Estimates, from a fitted model

# ML-estimated lattice constant a [nm]; ML-estimated hardness [GPa]; ML-estimated volume modulus [GPa]; ML-estimated modulus of rigidity [GPa]; ML-estimated T_m [K]
I4/mmm Cr₂Ba₂RbF₁₁ | 0.66 3.1 36.9 21.6 1247
Pm-3m CsZnF3 | 0.431 2.1 67 33.9 1045
I-4 HgSb2S4 | 0.77 0.78 24.8 12.1 755
R-3c Dy₂K₃Br₉ | 0.98 0.48 15.2 7.6 951
P6₃22 Ta₆CsI₁₁ | 0.99 1.5 18.0 8.8 1083
P4/mbm Cu₀.₄₇Co₇.₅₃Ta₂ | 0.485 7.1 229 95 1592
P6₃/m V₃Al₂H₃S₉ | 0.70 3.5 54 30.3 1161
I-4 AlAgSnSe4 | 0.585 2.3 32.9 17.1 1069
P-421c Ag4SiSe4 | 0.91 1.2 37.5 11.0 921
Fm-3m IrLiK₂C₆N₆ | 0.98 1.8 22.7 10.5 656
Im-3 Bi₁₂Fe₄Ce | 0.96 1.8 65 27.4 838
P6/mmm Au₆HoGe₆ | 0.65 3.3 108 28.5 937
R-3c HgVO₃ | 0.610 5.6 110 42.0 1253
Im-3m Sc₀.₁₅Lu₃.₈₅Ge₆Rh₇ | 0.86 8 159 83 1978
F-43m GaCuSe | 0.489 2.7 57 25.6 1059
P4/nmm INF₄ | 0.84 0.78 10.0 5.3 249